Q: What does ML-r²SCAN+rVV10 give for hexagonal indium nitride (0001)A/cubic barium sulfide (100)?
A: The closest atomic contact across the interface is 2.5 Å.

Q: What does ML-DFT-r2SCAN give for the Sc-Ni-Ba compound Sc$_2$NiBa$_6$ (Cmmm)?
A: The unscreened plasma energy of the conduction electrons is 1.6 eV.